Properties predicted by machine learning for real and hypothetical materials.

- La₃Sc₉Fe₄Cu₂Pd₃ (space group Amm2): ML-DFT (r2SCAN) estimated band gap 0.00 eV
- DyHF₂ (space group P3), (112̄0) face: ML-r2SCAN+rVV10 (remark: 4f levels left out) ionization potential (IP) 6.38 eV
- orthorhombic Cu₃Sn(001) deposited on tetragonal Bi₂O₂Se(112): ML-r2SCAN+rVV10 with HSE06 band edges (remark: this method failed a lab check) n-type barrier height -0.38 eV
- Mn₄CoIn (space group P4₂/mmc): ML-DFT (r2SCAN) shear modulus 55 GPa
- H-terminated diamond(001) covered by TiAl₃: ML-r2SCAN with HSE06 band edges (remark: this method failed a lab check) n-type barrier height 4.90 eV
- Y24Ta4FeSi7Ge (space group C2), Fe and Si on each other's sites, charge: 0: ML-DFT (r2SCAN) formation energy of a pair of neighbouring anti-site defects 0.72 eV
- Zn₂Sn₃S₈ (space group C2/m), (111̄) face: ML-r2SCAN+rVV10 ionization potential (IP) 6.43 eV
- Y5MgZn4In5O20 (space group R3m): ML-DFT (r2SCAN) formation energy -2.55 eV per atom